A fitted model's guesses for real and hypothetical materials (not simulated directly):

With ML-DFT-r2SCAN, we obtain for BiGa₅Mg₆ (Cmmm) (remark: probably metallic, and in good metals electrons carry most of the heat) a minimum lattice thermal conductivity of 0.567 W/(m K).

With ML-DFT-r2SCAN, we obtain for Co₄Ga₅Mg₂Ni₂ (Cm) (remark: probably metallic, and in good metals electrons carry most of the heat) a minimum lattice thermal conductivity of 1.09 W/(m K).